Output of a DFT surrogate for materials that may not exist (not simulated directly):

Formula  Symmetry  System  Theory  Remark  Result
ScIn3Au2  Pmc21  (010) surface  ML-DFT-r2SCAN  -  E_surf 0.8 J/m2
Al0.25In0.75As/AlSb heterojunction, coherently strained to (001)-oriented GaAs  -  -  ML-HSE06 + spin-orbit coupling  this method failed a lab check  conduction band offset E_c(AlSb) − E_c(In0.75Al0.25As) 0.2 eV